# Learned estimates of DFT results for known or invented materials (not calculations)

[ML-r²SCAN] Sm3PaGa4Cu2 (Pmmm): E_form = -0.54 eV atom⁻¹
[an ML model of the study of a defect (r2SCAN+rVV10, against HSE06's band edges)] ZrSe2 (P-3m1), Nb on Zr's site (remark: further charges may be stable): E_f(defect) at EF = (EV + EC)/2 for the most favorable chemical potentials = 0.54 eV
[ML-r²SCAN] ordered Mg1.5Cd1.5H2O2 (P-3c1): rigidity modulus = 45.5 GPa
[ML-HSE06+SOC] GaAs1−xSbx (x = 0.625)–Cd0.4375Mg0.5625S0.5Se0.5 heterointerface, coherently strained to (001)-oriented ZnSe0.25Te0.75 (remark: this method failed a lab check): conduction band offset (Cd0.4375Mg0.5625S0.5Se0.5 relative to GaAs0.375Sb0.625) = 0.08 eV
[ML-r2SCAN+U] La8Y8V7CrFe8O48 (P2_1): bulk modulus K = 177 GPa
[ML-r²SCAN] NbIr/InGaAs2(001) interface: interfacial energy = 0.96 J m⁻²
[ML-HSE06] Sr2ZnSb2 (P42/mcm): estimated energy gap = 0.39 eV
[ML-r2SCAN+rVV10] Sm3Te2Se2 (C2/m), (20-1) surface plane: surface formation energy = 0.56 J m⁻²
[ML-r2SCAN, quasi-harmonic to first order] Cs3Zn2Cd6Ni9Bi4 (P-4m2): r2SCAN-calculated average linear thermal expansivity at room temperature = 19.4 ppm/K
[ML-r²SCAN] BiZrPt4Al2 (P-6m2): bulk modulus K = 160 GPa
[ML-r2SCAN+D3] amorphous As–Sb–Te–S (28 at.% As, 7 at.% Sb, 9 at.% Te and 56 at.% S) (remark: a learned potential made the glass): estimated Eg (without band tails) = 1.71 eV
[ML-r2SCAN+rVV10] Cs2ErInBr2Cl4 (P4/mnc): E_form = -2.12 eV atom⁻¹
[ML-r2SCAN and r2SCAN+rVV10] radium telluride (R-3m): ε(0) = 11.3
[ML-r²SCAN] ordered Sr0.5Ca0.5Ga (Amm2), (120) surface plane: work function Φ = 2.89 eV
[ML-r2SCAN+rVV10] amorphous La–Fe–Te (13 at.% La, 5 at.% Fe and 82 at.% Te) (remark: a learned potential made the glass): E-modulus = 22.7 GPa
[ML-HSE06] Ba2GaBiP (P2_1/m): estimated energy gap = 0.00 eV
[ML-r2SCAN+rVV10] 1L ZrNCl supported on TiTe2: work of adhesion W_adh for rigid separation = 0.22 J m⁻²
[ML-HSE06] Be7CdY8Si8N24 (P1): estimated energy gap = 3.84 eV
[ML-r²SCAN] tin tungstate (Cmmm), neutral vacancy on the O sublattice, O-rich limit: defect formation energy = 4.48 eV
[ML-r²SCAN] AgPF6·Cl2O (Imma): ε(0) = 4.90
[ML-r²SCAN] Cs2NaLuCl6 (Fm-3m): electronic dielectric permittivity εel (r2SCAN meta-GGA) = 2.70
[ML-HSE06] NaYCl4 (C2/c): estimated energy gap = 6.03 eV
[ML-r2SCAN+U] LaWO4 (I4_1/amd) (remark: without LO-TO splitting): highest Γ-point phonon frequency = 852 cm-1
[ML-r2SCAN+rVV10] 1L α-In2Se3 (tetrahedral In down) supported on Mg(0001): work of adhesion W_adh for rigid separation = 1.00 J m⁻²
[ML-r2SCAN+rVV10] C24H14F12N4O8Pd2 (P-1): hole effective mass = 15.0 m0
[an ML model of the study of a defect (r2SCAN, against HSE06's band edges)] iron ditelluride (Pnnm), Mn atom occupying a Fe lattice site (remark: further charges may be stable): E_f(defect) at EF = (EV + EC)/2 for the most favorable chemical potentials = 0.57 eV
[ML-r²SCAN] MgNbCo2 (Ima2): free-carrier plasma frequency = 2.45 eV
[ML-r²SCAN] CsCuHfS3 (P21/m), (100) surface: surface formation energy = 0.32 J m⁻²
[ML-r2SCAN+U] Ca3O4 (I41/amd): rigidity modulus = 54 GPa
[ML-r2SCAN+U and HSE06] CoGaCr2O6 (R3): ε(0) = 11.3
[ML-r²SCAN] Sc6As5S (C2/m): rigidity modulus = 65 GPa
[ML-r²SCAN] amorphous Ge–Te–S (37 at.% Ge, 35 at.% Te and 28 at.% S) (remark: a learned potential made the glass): total dielectric constant (electronic + ionic) = 16.8